This document contains no calculations or measurements, only machine-learned estimates of what each named method would give. Some random noise has been added.

Entry for a layer of Ag(001) on a substrate of Al-ended Ti2AlN(0001) (211 MAX structure) with F at a coverage of 0.55 ML sandwiched between them (remark: this method has passed no lab check, and failed one on pairs that react): estimated r2SCAN+rVV10 relaxed work of separation = 1.1 J/m2.
Here the dopant segregation energy for ScGe (CrB type) on Si(001) with the W interstitial at the interface (remark: an idealized interface) is given by estimated r2SCAN as about -3.2 eV.
Our estimated HSE06 estimate of the pair stabilization energy (energy saved by combining two neutral defects into a neutral complex) for the nearest-neighbour pair of the Ti interstitial and the V_In defect in InGaAs2 is about 3.6 eV.
Applied to the Pt(111)/fluorite-type SrF2(110) interface after the addition of O at an areal density of 4.3 nm^-2 (remark: not checked against measurements), estimated r2SCAN gives the work of separation as about 0.3 J/m2.
